Machine-learning estimates, not calculations

According to ML-HSE, the (Te(O)–N(i)) defect complex in tetragonal strontium titanate (I4/mcm) has a binding energy (Te(O)[6+] + N(i)[2+] → (Te(O)-N(i))[8+], positive = bound) of -0.49 eV.

According to ML-predicted HSE, the (Nb(Hf)–Cu(i)) defect complex in m-hafnium oxide has a binding energy (Nb(Hf)[-] + Cu(i)[+] → (Nb(Hf)-Cu(i))[0], positive = bound) of 0.75 eV.

At the ML-estimated HSE level, the (Re(Al)–Zn(Al)) defect complex in α-alumina (R-3c) (remark: shallow levels aren't counted) shows a (2+/+) level relative to the valence band maximum of 1.66 eV.

According to ML-predicted HSE, the (W(Hf)–V(O)) defect complex in HZO (HfZrO4) (Pc) (an ordered alloy) (remark: shallow levels aren't counted) has a (-/2-) level relative to the valence band maximum of 4.65 eV.

According to estimated HSE, the (C(O)–Be(i)) defect complex in quartz (silica) (P3221) (remark: shallow levels aren't counted) has a (-/2-) level relative to the valence band maximum of 7.11 eV.

According to ML-estimated HSE, C on O's site next to a vacancy of Ga in β-Ga2O3 (C2/m) has a binding energy (Fermi level at the host's own trapped hole's level, positive = bound) of 6.51 eV.

At the ML-predicted HSE level, Cd migration by the vacancy mechanism in SiC (P63mc) (4H, on C's site, paired with a vacancy of C, charge +2) shows a migration barrier of 4.73 eV.

At the ML-predicted HSE level, the (O(Ti)–Co(i)) defect complex in rutile titanium dioxide (P42/mnm) (remark: shallow levels aren't counted) shows a (4+/3+) level relative to the valence band maximum of 0.8 eV.

According to surrogate HSE, interstitial C next to interstitial vanadium (V, which isn't a vacancy) in diamond cubic Si (Fd-3m) (remark: shallow levels aren't counted) has a (0/-) level relative to the valence band maximum of 1.06 eV.

At the surrogate HSE level, C on Si's site next to interstitial N in zinc-blende SiGe (F-43m) (an ordered alloy) shows a binding energy (C(Si)[0] + N(i)[0] → (C(Si)-N(i))[0], positive = bound) of 0.83 eV.

According to estimated r²SCAN, Sn(i) migration in gallium phosphide (GaP) (+1 charge state) has a migration barrier of 1.18 eV.

At the surrogate r²SCAN level, N-vacancy-assisted migration of N-site La in titanium nitride (TiN) shows a migration barrier of 3.68 eV.